cadmoindite (In$_{2}$CdS$_{4}$), (100) facet / ML-r2SCAN+rVV10 / surface energy 0.65 J/m²
2L-Nb$_{2}$PdSe$_{6}$ / ML-r2SCAN+rVV10 (remark: this method failed a lab check) / work of separation 0.355 J/m²
ordered ZnTe$_{0.2}$Se$_{0.8}$ (11$\bar{2}$0) surface (P3m1, trigonal) / ML-r2SCAN+rVV10 / ionization potential 5.55 eV
amorphous Si57Al22Zr21 oxynitride with 54% N / ML-r2SCAN with HSE06's shift (remark: a learned potential made the glass; this method failed a lab check) / estimated Tauc gap 3.73 eV
Nb$_{5}$MgSb$_{2}$ (I4/mcm, tetragonal) / ML-r2SCAN / formation energy -0.23 eV per atom
Mg$_{2}$ScPN$_{4}$ (Pmn2$_{1}$, orthorhombic) / ML-GW (G0W0@r2SCAN) / estimated band gap 4.80 eV
I41/amd YVO4(100) on Pnnm CaBr2(110) / ML-r2SCAN+rVV10 with HSE06 band edges / valence offset (film less substrate) -1.40 eV
amorphous SrSiPbO$_{x}$ (Sr:Si:Pb = 47:45:8) / ML-r2SCAN with HSE06's shift (remark: a learned potential made the glass; this method failed a lab check) / estimated Tauc gap 4.78 eV